Machine-learning estimates, not calculations

1. wurtzite AlN, first-neighbour pair formed by a single W atom replacing Al and one C atom in place of a host Al atom: surrogate HSE06 reaction energy gain for C_Al(+1) + W_Al(+1) → C_Al–W_Al(+2) 0.33 eV
2. HfZrO4 (Pc), W-on-Hf substitution directly beside the In_Zr substitutional defect, an ordered alloy: ML-predicted HSE06 binding energy evaluated at mid-gap 0.51 eV
3. monoclinic ZrO2, nearest-neighbour configuration of the Be_i defect and Al occupying one Zr site: surrogate HSE06 binding energy of the complex formed via Al_Zr(0) + Be_i(+2) → Al_Zr–Be_i(+2) 0.76 eV
4. rhombohedral LaAlO3 (R-3c), Ti on La's site next to interstitial Be: surrogate HSE06 fixed-charge binding energy (q = +2) 0.87 eV
5. hafnon, HfSiO4, nearest-neighbor pair of Ta on the Hf site and Lu in place of one Si atom: ML-predicted HSE06 fixed-charge binding energy (q = -1) 0.36 eV
6. monoclinic HfO2, S substituting for O next to interstitial Fe: ML-predicted HSE06 stabilization energy of the pair in S_O(0) + Fe_i(+3) → S_O–Fe_i(+3) 0.56 eV
7. bulk hexagonal BN, complex of F substituting for N and the Ge-on-B substitution at nearest-neighbour separation: ML-HSE06 binding energy for E_F pinned at the valence band's top -1.6 eV
8. zinc-blende GaAs, extra H atom between lattice sites as a nearest neighbour of one Br atom in place of a host As atom: ML-estimated HSE06 binding energy of the +1 complex 1.36 eV